# Surrogate-model predictions for known or invented materials (not first-principles results)

compound; symmetry; theory; density of electronic states at ε_F [per eV per atom]
SiBN; Cmmm, orthorhombic; ML-r²SCAN; 0.0478